Throughout this document, values are a machine-learned model's estimates of what the named functional would produce, not calculations or measurements. Some random noise has been added.

The capture energy (drop in energy on adding one neutral interstitial to the neutral cluster) obtained with surrogate HSE06 for interstitial Ti held at the dopant-decorated vacancy Bi3V in germanium is about 1.22 eV.
Estimated neutral binding energy (referenced to the two isolated neutral defects, positive if pairing is favoured) for the 1NN complex of Zn on the Si sublattice with Mo substituting for Si in silicon (surrogate HSE06): 0.43 eV.
Method: surrogate HSE06; property: neutral-pair binding energy (positive when the pair is more stable than its separate neutral parts); structure: an extra Pt atom between lattice sites and one S atom in place of a host Ge atom on neighbouring sites in Ge; value: 1.19 eV.
The pairwise binding energy for Li occupying one Ge site adjacent to La on the Si sublattice in SiGe (remark: all defects neutral), according to surrogate HSE06, is about 3.0 eV.
Note that the surrogate HSE06 complex binding energy (sum of the two neutral formation energies minus that of the neutral pair) for the nearest-neighbour pair of H at a site normally held by Ge and the Ag-on-Ge substitution in SiGe, ordered as zinc blende (the real alloy is random) is 1.15 eV.
As for Pd at a site normally held by Si adjacent to interstitial Li in Si, the pair binding strength (energy by which the neutral pair lies below its separate neutral constituents) with surrogate HSE06 comes out at 1.84 eV.
In the case of substitutional Cd on the Si site paired with vanadium at a site normally held by Si at nearest-neighbour distance in Si (Fd-3m), the binding energy (cost of moving the two defects far apart, all species neutral) from surrogate HSE06 is 1.39 eV.
Turning to the Ni_i defect trapped by a single Se2V defect in silicon, the surrogate HSE06 trapping energy (energy released when the neutral cluster binds one more neutral interstitial) amounts to 2.1 eV.
In the case of a pair of adjacent defects in SiGe, ordered as zinc blende (the real alloy is random) comprising the Pd_Ge substitutional defect and the Cd_Ge substitutional defect, the neutral-state binding energy from surrogate HSE06 is 0.46 eV.
With the surrogate HSE06 functional, the binding energy (drop in energy from two distant neutral defects to one neutral pair) for vanadium occupying one Si site in the first coordination shell of an extra W atom between lattice sites in Si works out to about 1.9 eV.
In the surrogate HSE06 description of a single Mn interstitial immediately neighbouring the Nb_i defect in silicon (remark: all defects neutral), the defect-pair binding energy is about 1.2 eV.
Using surrogate HSE06, we find that the defect binding energy (pair and separate parts all uncharged, positive means bound) for Si containing an extra Cu atom between lattice sites and Li on a host lattice site as nearest neighbours is about 3.34 eV.
